# Machine-learning estimates (not simulated directly)

According to ML-DFT (r2SCAN), rhombohedral Pd2TaBa (R-3m, rhombohedral) has a real dielectric function ε_1(633 nm) of 1.0.
According to ML-DFT (r2SCAN), Be6Bi4Sb4Pd25Au15 (P3m1) has a real dielectric function ε_1(633 nm) of -5.8.
According to ML-DFT (r2SCAN), orthorhombic Mg5SrGe3 (Cmcm, orthorhombic) has a real dielectric function ε_1(633 nm) of 22.8.
At the ML-DFT (r2SCAN) level, Sr6As3TeS2 (C2/m) shows a real dielectric function ε_1(633 nm) of 4.8.